ML estimates for materials that may not exist (not simulated directly)

SrNbSbO6 (P-31c), Ta on Nb's site; ML-HSE06 (remark: further charges may be stable); transition level above valence band (+1/0) 0.86 eV
Al2SeS2 (I41md, No. 109), sulfur on the selenium site; ML-DD-RSH-CAM (remark: further charges may be stable); transition level above valence band (+1/0) 0.47 eV
MgCdSn2As4 (I-4, No. 82), indium incorporated on the cadmium sublattice; ML-DD-RSH-CAM (remark: further charges may be stable); transition level above valence band (+1/0) 0.93 eV
Si3N4 (P63/m, No. 176), nitrogen on the silicon site; ML-HSE06 (remark: further charges may be stable); transition level above valence band (+1/0) 1.06 eV
In3AsSe6 (P-1), Sn on In's site; ML-DD-RSH-CAM (remark: further charges may be stable); transition level above valence band (+1/0) 1.15 eV
Dy2Ge2O7 (Fd-3m), V on Dy's site; ML-HSE06 (remark: further charges may be stable; 4f levels left out); transition level above valence band (+1/0) 1.76 eV
Si (Fd-3m, No. 227), interstitial hydrogen; ML-r2SCAN (remark: further charges may be stable); transition level above valence band (+1/0) 0.72 eV
Li2W2O7 (P-1, No. 2), cobalt incorporated on the lithium sublattice; ML-r²SCAN with HSE06 band edges (remark: further charges may be stable); transition level above valence band (+1/0) 3.94 eV
Cs3IO5 (Cmcm, No. 63), strontium incorporated on the cesium sublattice; ML-HSE06 (remark: further charges may be stable); transition level above valence band (+1/0) 2.91 eV
La2WO6 (P42/mnm, No. 136), zirconium incorporated on the lanthanum sublattice; ML-HSE06 (remark: further charges may be stable); transition level above valence band (+1/0) 3.49 eV
ordered Mg0.75Zn0.25Te (P-43m, No. 215), tantalum incorporated on the magnesium sublattice; ML-r²SCAN+rVV10 with HSE06 band edges (remark: further charges may be stable); transition level above valence band (+1/0) 1.68 eV
SrIn2Se4 (Cccm, No. 66), indium on the selenium site; ML-DD-RSH-CAM (remark: further charges may be stable); transition level above valence band (+1/0) 2.22 eV
Ag2PoO3 (P21/c), Po vacancy; ML-r²SCAN with HSE06 band edges (remark: further charges may be stable); transition level above valence band (+1/0) 0.57 eV
Na3Au5S4 (Ccc2, No. 37), sodium on the sulfur site; ML-r²SCAN+rVV10 with HSE06 band edges (remark: further charges may be stable); transition level above valence band (+1/0) 1.42 eV
Cu2ZnTiS4 (I-4), F on S's site; ML-r²SCAN with HSE06 band edges (remark: further charges may be stable); transition level above valence band (+1/0) 1.36 eV
SnS (Pnma, No. 62), nickel incorporated on the tin sublattice; ML-HSE06 (remark: further charges may be stable); transition level above valence band (+1/0) 0.01 eV
SrFeSeO (Fm-3m), Co on Sr's site; ML-HSE06 (remark: further charges may be stable); transition level above valence band (+1/0) 0.15 eV
ordered Cd0.25Zn0.75S (P-43m, No. 215), sulfur on the cadmium site; ML-HSE06 (remark: further charges may be stable); transition level above valence band (+1/0) 0.83 eV
Ba3Nb2O8 (C2/m), K on Ba's site; ML-HSE06 (remark: further charges may be stable); transition level above valence band (+1/0) 0.58 eV
chalcopyrite MgSnSb2, sulfur incorporated on the antimony sublattice; ML-HSE06 (remark: further charges may be stable); transition level above valence band (+1/0) 0.53 eV
Sr3WO6 (R-3, No. 148), lithium incorporated on the strontium sublattice; ML-r²SCAN with HSE06 band edges (remark: further charges may be stable); transition level above valence band (+1/0) 1.04 eV
ScIn3C3 (P63/mmc, No. 194), indium on the carbon site; ML-r²SCAN with HSE06 band edges (remark: further charges may be stable); transition level above valence band (+1/0) 0.53 eV
Ag2BeSiSe4 (I-4, No. 82), aluminum incorporated on the beryllium sublattice; ML-DD-RSH-CAM (remark: further charges may be stable); transition level above valence band (+1/0) 2.86 eV
PtS (P42/mmc), Yb on Pt's site; ML-r²SCAN with HSE06 band edges (remark: further charges may be stable); transition level above valence band (+1/0) 0.56 eV
K2CO3 (C2/c, No. 15), interstitial lithium; ML-r²SCAN with HSE06 band edges (remark: further charges may be stable); transition level above valence band (+1/0) 4.94 eV
Ca3AlP3 (Cmce), interstitial P; ML-HSE06 (remark: further charges may be stable); transition level above valence band (+1/0) 0.83 eV
Ba2SnS4 (P21/m, No. 11), iron incorporated on the tin sublattice; ML-HSE06 (remark: further charges may be stable); transition level above valence band (+1/0) 0.30 eV
Na2ZnSiSe3S (P1, No. 1), sulfur on the sodium site; ML-HSE06 (remark: further charges may be stable); transition level above valence band (+1/0) 0.86 eV
BaIn2O4 (P21/m, No. 11), zinc incorporated on the oxygen sublattice; ML-HSE06 (remark: further charges may be stable); transition level above valence band (+1/0) 3.06 eV
Ag2CdSiSe2S2 (C2, No. 5), strontium incorporated on the silver sublattice; ML-HSE06 (remark: further charges may be stable); transition level above valence band (+1/0) 1.74 eV
BaZrO3 (I4/mcm, No. 140), bromine incorporated on the oxygen sublattice; ML-HSE06 (remark: further charges may be stable); transition level above valence band (+1/0) 4.68 eV
CsTiTaO5 (Pnma, No. 62), oxygen on the cesium site; ML-HSE06 (remark: further charges may be stable); transition level above valence band (+1/0) 1.48 eV